Q: What does ML-r2SCAN meta-GGA give for Co53Mo17Si7B23 metallic glass (remark: a learned potential made the glass)?
A: The energy of formation from the elements is -0.02 eV atom⁻¹.

Q: What does ML-r2SCAN meta-GGA give for a-Si25As33Te20Se22 (remark: a learned potential made the glass)?
A: The static dielectric constant is 10.6.

Task: estimate the ML-r2SCAN+rVV10 result for a (01-111)-oriented Y2N surface (R-3m, No. 166).
Answer: work function φ 2.84 eV

Task: estimate the ML-RPBE result for a (111)-oriented TaPdGe surface (P4/mmm, No. 123).
Answer: DFT (RPBE) adsorption energy for N* -1.00 eV

Q: What does ML-r2SCAN meta-GGA give for Ca3Mg9Ag2 (Immm, No. 71)?
A: The plasma frequency ωp is 4.71 eV.

Q: What does ML-r2SCAN and r2SCAN+rVV10 give for TlSeO2F (P2_1/m, No. 11)?
A: The ε_inf is 3.70.

Q: What does ML-r2SCAN+rVV10 give for SrHfCl6 (C2/c, No. 15)?
A: The effective mass of holes is 4.7 m_0.

Task: estimate the ML-r2SCAN+rVV10 with HSE06 band edges result for Si(111) [Fd-3m] covered by CdBr2(0001) [P6_3mc], fit 2.
Answer: Ev(CdBr2) - Ev(Si) -2.76 eV

Q: What does ML-r2SCAN with HSE06 band edges give for Ti2N on InGaAs2(001) (remark: this method failed a lab check)?
A: The electron Schottky barrier is -0.10 eV.

Task: estimate the ML-r2SCAN+rVV10 with HSE06 band edges result for MgGeN2(010) [Pna2_1] covered by Ca3WO6(10-1) [P2_1/c].
Answer: Ev(Ca3WO6) - Ev(MgGeN2) -1.39 eV

Task: estimate the ML-r2SCAN+rVV10 with HSE06 band edges result for Cu2O(111) [Pn-3m] covered by Ba4Sb2O(001) [I4/mmm].
Answer: Ev(Ba4Sb2O) - Ev(Cu2O) 0.88 eV

Task: estimate the ML-r2SCAN+rVV10 result for CdFeS2 (Pna2_1, No. 33) (temperature: 300).
Answer: directionally averaged lattice thermal conductivity κl at 300 K for a monoisotopic composition (Peierls–Boltzmann equation, r2SCAN) 6.3 W/(m K)

Q: What does ML-r2SCAN+rVV10 give for NiSi2(111)/monolayer SnSe?
A: The unrelaxed interfacial cleavage energy is 0.98 J m-2.

Task: estimate the ML model of a dielectric-dependent hybrid + spin-orbit coupling result for Sr0.5Pb0.5ZrO3/KTa0.75Nb0.25O3 on Ba0.5Sr0.5ZrO3(001) (remark: this method failed a lab check).
Answer: Ec(KTa0.75Nb0.25O3) - Ec(Sr0.5Pb0.5ZrO3) -1.77 eV

Q: What does ML-r2SCAN+rVV10 give for the ThTeSe bilayer (remark: this method failed a lab check)?
A: The reversible work of separation per unit interface area is 0.295 J m-2.

Q: What does ML-r2SCAN+rVV10 with HSE06 band edges give for Ga2O3(01-12) [R-3c] covered by FeP2(010) [Pnnm]?
A: The Ev(FeP2) - Ev(Ga2O3) is 2.72 eV.